Neural-network predictions (not calculations):

## AlN(0001) with a V2AlC overlayer
ML-r2SCAN with HSE06 band edges results
remark: this method failed a lab check
n-type Schottky barrier height: 2.61 eV

## ZnO(10-10) with a Ni3Sb overlayer
ML-r2SCAN with HSE06 band edges results
remark: this method failed a lab check
n-type Schottky barrier height: 0.10 eV

## Si(110) with a ZrRu2 overlayer
ML-r2SCAN with HSE06 band edges results
remark: this method failed a lab check
n-type Schottky barrier height: 0.43 eV

## AlGaN2(000-1) with a ScPt3 overlayer
ML-r2SCAN with HSE06 band edges results
remark: this method failed a lab check
n-type Schottky barrier height: 1.76 eV